# Properties predicted by machine learning (not calculations)

Calculations on the junction between indium phosphide and In0.4375Al0.5625As0.75Sb0.25, coherently strained to (110)-oriented InP with ML-HSE06+SOC (remark: this method failed a lab check) yield a conduction band discontinuity ΔEc (positive if higher in In0.4375Al0.5625As0.75Sb0.25) of 0.4 eV.
Calculations on In0.4375Al0.5625As0.375P0.625/ZnSe0.6875Te0.3125 on Si0.5Ge0.5(001) with ML-HSE06+SOC (remark: this method failed a lab check) yield a conduction band discontinuity ΔEc (positive if higher in ZnSe0.6875Te0.3125) of 0.1 eV.
Calculations on the junction between AlP0.0625As0.9375 and In0.4375Al0.3125Ga0.25As, coherently strained to (001)-oriented GaAs with ML-HSE06+SOC (remark: this method failed a lab check) yield a conduction band discontinuity ΔEc (positive if higher in In0.4375Al0.3125Ga0.25As) of -0.1 eV.
Calculations on AlAs/Hg0.625Zn0.375Se on InAs(001) with ML-HSE06+SOC (remark: this method failed a lab check) yield a conduction band discontinuity ΔEc (positive if higher in Hg0.625Zn0.375Se) of -1.1 eV.
Calculations on the junction between Cd0.375Hg0.625S and Ga0.75In0.25As, coherently strained to (110)-oriented GaP with ML-HSE06+SOC (remark: this method failed a lab check) yield a conduction band discontinuity ΔEc (positive if higher in In0.25Ga0.75As) of 0.9 eV.
With ML-HSE06+SOC, we obtain for the junction between Ga0.9375In0.0625As and In0.1875Ga0.8125As0.3125P0.6875, coherently strained to (001)-oriented GaAs (remark: this method failed a lab check) a conduction band discontinuity ΔEc (positive if higher in In0.1875Ga0.8125As0.3125P0.6875) of 0.3 eV.
With ML-HSE06+SOC, we obtain for the junction between In0.6875Al0.3125As0.1875P0.8125 and Al0.4375In0.5625P, coherently strained to (001)-oriented GaSb (remark: this method failed a lab check) a conduction band discontinuity ΔEc (positive if higher in In0.5625Al0.4375P) of 0.1 eV.
Calculations on In0.125Al0.875P/Si0.71875Ge0.28125 on Si(001) with ML-HSE06+SOC (remark: this method failed a lab check) yield a conduction band discontinuity ΔEc (positive if higher in Si0.71875Ge0.28125) of 0.1 eV.